ML-r2SCAN+rVV10 gives rhombohedral InSn6Se8 (R-3, No. 148) a R(650 nm) of 38.1 %.